A fitted model's guesses for real and hypothetical materials (not calculations).

Within ML-r²SCAN+rVV10 shifted to the HSE06 gap, CH6LiN5O5 in P21/c is found to have a birefringence at 589 nm of 0.47.
TiNbO4 in Cm was studied in ML-r²SCAN+U shifted to the HSE06 gap, where its birefringence at 589 nm equals 0.81.
Within ML-r²SCAN shifted to the HSE06 gap, CuNiFe2Cr8O16 in R3m is found to have a birefringence at 589 nm of 0.122.
NaAcBe2H8 in C2/c was studied in ML-r²SCAN shifted to the HSE06 gap, where its birefringence at 589 nm equals 0.031.
Within ML-r²SCAN shifted to the HSE06 gap, TiO(TeO3) in Pnma is found to have a birefringence at 589 nm of 0.164.
Within ML-r²SCAN+rVV10 shifted to the HSE06 gap, KLiZrSe3 in P63 is found to have a birefringence at 589 nm of 0.75.
K2CuPaSb6 in C2 was studied in ML-r²SCAN+rVV10 shifted to the HSE06 gap, where its birefringence at 589 nm equals 1.14.
C12H9ClN4O3 in Cc was studied in ML-r²SCAN+rVV10 shifted to the HSE06 gap, where its birefringence at 589 nm equals 0.60.
Within ML-r²SCAN+rVV10 shifted to the HSE06 gap, C22H27SrO6N in P1 is found to have a birefringence at 589 nm of 0.161.
Within ML-r²SCAN+rVV10 shifted to the HSE06 gap, C12H14N2O6P2Zn in P-1 is found to have a birefringence at 589 nm of 0.32.
Li2MnSiSe4 in Pna21 was studied in ML-r²SCAN shifted to the HSE06 gap, where its birefringence at 589 nm equals 0.037.
Within ML-r²SCAN shifted to the HSE06 gap, K3BiCa2O6 in C2/m is found to have a birefringence at 589 nm of 0.063.
Within ML-r²SCAN+rVV10 shifted to the HSE06 gap, In4Te8AtH in C2 is found to have a birefringence at 589 nm of 0.68.
Sr2LuBiO6 in P21/c was studied in ML-r²SCAN shifted to the HSE06 gap, where its birefringence at 589 nm equals 0.0144.
Within ML-r²SCAN shifted to the HSE06 gap, HfSn3PdS3F12 in R-3 is found to have a birefringence at 589 nm of 0.245.
Mg2RhTaO6 in Fd-3m was studied in ML-r²SCAN shifted to the HSE06 gap, where its birefringence at 589 nm equals 0.0108.
Within ML-r²SCAN shifted to the HSE06 gap, RbBO2 in R-3c is found to have a birefringence at 589 nm of 0.065.
CuSn3(P2O7)2 in P21/c was studied in ML-r²SCAN shifted to the HSE06 gap, where its birefringence at 589 nm equals 0.126.
Within ML-r²SCAN shifted to the HSE06 gap, Li4PbO4 in P-1 is found to have a birefringence at 589 nm of 0.080.
Mg2EuAl6O12 in R-3 was studied in ML-r²SCAN shifted to the HSE06 gap, where its birefringence at 589 nm equals 0.0122.
O10H24Ga2I6Bi2 in P-1 was studied in ML-r²SCAN+rVV10 shifted to the HSE06 gap, where its birefringence at 589 nm equals 0.161.
Within ML-r²SCAN+U shifted to the HSE06 gap, K3Zn2FeF9 in C2/m is found to have a birefringence at 589 nm of 0.0030.
C18H15Cl3PSb in P-1 was studied in ML-r²SCAN+rVV10 shifted to the HSE06 gap, where its birefringence at 589 nm equals 0.181.
Cs6Si2SnAs2P4 in P1 was studied in ML-r²SCAN+rVV10 shifted to the HSE06 gap, where its birefringence at 589 nm equals 0.49.
Within ML-r²SCAN shifted to the HSE06 gap with spin–orbit coupling, LiNdS2 in I41/amd is found to have a birefringence at 589 nm of 0.035.
Within ML-r²SCAN shifted to the HSE06 gap, K6Mg4Cd2KrF20 in P-4 is found to have a birefringence at 589 nm of 0.0043.
LaMgGeBr in R-3m was studied in ML-r²SCAN+rVV10 shifted to the HSE06 gap, where its birefringence at 589 nm equals 0.51.
Within ML-r²SCAN shifted to the HSE06 gap, Na3AlCr2O6 in C2/m is found to have a birefringence at 589 nm of 0.126.
LaNaOTe in P4bm was studied in ML-r²SCAN shifted to the HSE06 gap, where its birefringence at 589 nm equals 0.100.
Within ML-r²SCAN+U+rVV10 shifted to the HSE06 gap, LaFe3Si2As3O18 in Pmc21 is found to have a birefringence at 589 nm of 0.071.
Within ML-r²SCAN+rVV10 shifted to the HSE06 gap, BaSc2F8 in C2 is found to have a birefringence at 589 nm of 0.026.
RbBiF4 in P4/nmm was studied in ML-r²SCAN+U shifted to the HSE06 gap, where its birefringence at 589 nm equals 0.043.